Estimates for ideal, clean interfaces

## Fm-3m Cu(111) on P312 SrGeTeO6(11-22)
ML-predicted r2SCAN+rVV10 results
remark: this method failed a lab check: work of separation
separation work: 1.3 J m-2

## cubic La2Zr2O7(110) deposited on orthorhombic Au2O3(010)
ML-predicted r2SCAN+rVV10 results
separation work: 1.7 J m-2

## Pm-3m VIr3(111) on I4/mcm W5Si3(101)
ML-predicted r2SCAN+rVV10 results
separation work: 5.1 J m-2

## rhombohedral AgScO2(01-12) deposited on cubic SiC2N4(100)
ML-predicted r2SCAN+rVV10 results
separation work: 0.9 J m-2

## hexagonal Lu(0001) deposited on orthorhombic KNbO3(100)
ML-predicted r2SCAN+rVV10 results
remark: this method failed a lab check: work of separation
separation work: 1 J m-2

## tetragonal NbAs(001) deposited on orthorhombic GeF2(100)
ML-predicted r2SCAN+rVV10 results
remark: this method failed a lab check: work of separation
separation work: 2.2 J m-2

## CoAl(110) coating on Ni2B(112) (CuAl2 type)
ML-predicted r2SCAN+rVV10 results
remark: this method has passed no lab check, and failed one on pairs that react
ideal work of separation (W_sep): 4 J m-2

## cubic Ag(100) deposited on cubic Cu(111)
ML-predicted r2SCAN+rVV10 results
separation work: 2.6 J m-2